Estimates, from a fitted model

# ML-estimated forbidden gap [electron volts]
K₀.₉₉Li₀.₀₁HgAs | 0.13
Rb₃Na₀.₉₅Li₀.₀₅Mo₂O₈ | 4.7
Cs₂Pt₀.₆Sn₀.₄I₆O₁₈ | 2.6
CsTl₀.₈₄₅₅In₀.₀₄₄₅Cl₃ | 2.5
CeFeB₆BrO₁₄ | 2.6
Y₂Al₂W₃O₁₅ | 4.1
I₀.₆₃Br₀.₃₇Bi₂O₆ | 2.8
Cs₂Sn₀.₉₃In₀.₁Br₅.₉ (Fm-3m, No. 225) | 2.8
BaSrZnSb2 | 0.61
AgHg₂AlIr₀.₀₅Te₃.₉₅ | 0.69
CoZn₂HO₄ | 2.4
Rb₂AgPSe₄ | 2.0
Cs₂AgBiBr₅.₃₉I₀.₆₁ | 2.2
OsGe2.4Ga0.6 | 0.41
ErAgS₂ | 2.5
KZn₂Au₃Se₇ | 1.4
AlAsS₃ | 2.5
Sm₃B(SeO)₃ | 2.0
LiY3GeB6O16 | 6.2
BaSr₅V₂Ni₂O₁₃ | 2.2
RbAuI₄ | 1.3
K3Nb3Al0.16B1.84O12 | 3.7
RbCuS₃Ge (Cmcm, No. 63) | 2.1
BNdO2Se | 3.3